Properties predicted by machine learning for possibly hypothetical materials (not first-principles results):

| Compound | Space group | Functional | Result |
|---|---|---|---|
| B4 Gd1 O12 Sc3 | C2, #5 | ML-HSE06 hybrid DFT | ε_∞ 3.25 |
| Ge1 In2 O15 Sc4 Si2 | I4_1/amd, #141 | ML-r2SCAN meta-GGA | ion-clamped dielectric constant (r²SCAN) 3.88 |
| ordered Mg0.5Zn0.5SiO3 | C2/c, #15 | ML-HSE06, on the structure from r²SCAN+U | ε_∞ 2.84 |
| As4 Sn2 Sr3 | C2/c, #15 | ML-HSE06 hybrid DFT | ε_∞ 9.4 |
| Ba2 Co1 O15 Ti6 V1 | P2_1/c, #14 | ML-r²SCANh | ε_∞ 5.51 |
| Hg1 O4 Te1 | P2/c, #13 | ML-HSE06 hybrid DFT | ε_∞ 4.07 |
| BaSrScTaO6 | R3 | ML-r2SCAN meta-GGA | ion-clamped dielectric constant (r²SCAN) 4.42 |
| Ba1 Ge3 O4 | P-62c, #190 | ML-r2SCAN meta-GGA | ε_∞ 4.78 |
| O24 Os1 Si3 Sm6 Ti3 | I4_1md, #109 | ML-HSE06 hybrid DFT | ε_∞ 4.35 |
| Na2ThBr6 | P42/mnm | ML-r2SCAN meta-GGA | ion-clamped dielectric constant (r²SCAN) 3.01 |
| Ba1 N1 O3 Re1 | Pnma, #62 | ML-r2SCAN meta-GGA | ε_∞ 3.69 |
| K2CrInMoO7 | Immm | ML-HSE06 hybrid DFT | ε_∞ 4.27 |